Estimated by a model fitted to DFT

formula & functional & remark & work of separation [J/m²] \\
\hline
Be (0001)–Al-ended γ-LiAlO2-type LiAlO2 (101) interface & surrogate r2SCAN+rVV10 & this method failed a lab check: a work of adhesion's change between two substrates & 1.12 \\
CuPd (110)–rock salt-type LiF (001) interface & surrogate r2SCAN+rVV10 & this method failed a lab check: a work of adhesion's change between two substrates & 0.44 \\
cubic HfB12 (111) on cubic TiTc (111) & surrogate r2SCAN+rVV10 & - & 5.8 \\
Pm-3m TbMg(110) on I41/amd In2S3(001) & surrogate r2SCAN+rVV10 & this method failed a lab check: work of separation & 2.16 \\
I4/mmm TiAl3(001) on Pm-3m HoTl(111) & surrogate r2SCAN+rVV10 & - & 2.31 \\
P6/mmm YSi2(10-11) on Fm-3m MgO(100) & surrogate r2SCAN+rVV10 & this method failed a lab check: work of separation & 0.45 \\
hexagonal MgTe (10-10) on orthorhombic GaO2H (100) & surrogate r2SCAN+rVV10 & - & 0.42 \\
Cmcm ZrSi2(001) on C2/m TaSb2(10-1) & surrogate r2SCAN+rVV10 & - & 1.18 \\